According to ML-r2SCAN, the point defect Vac_S^{0} in CuInTeS in Cc, no. 9 (S-rich) has a defect formation energy of 2.3 eV. At the ML model of a dielectric-dependent hybrid with spin–orbit coupling level, the SrZr0.75Hf0.25O3/LaAl0.25Sc0.75O3 interface on a (001) SrZr0.25Ti0.75O3 substrate (remark: this method failed a lab check) shows a hole barrier from the first layer into the second of -0.5 eV.